Surrogate-model predictions

ML-predicted r2SCAN+rVV10 predicts that the Sc<sub>2</sub>C (0001)/ZrB<sub>2</sub> (0001) interface has a work of separation per unit area of 6.62 J/m2.

ML-predicted r2SCAN+rVV10 predicts that the Ti<sub>2</sub>O (10-10)/Pd (100) interface has a work of separation per unit area of 5.43 J/m2.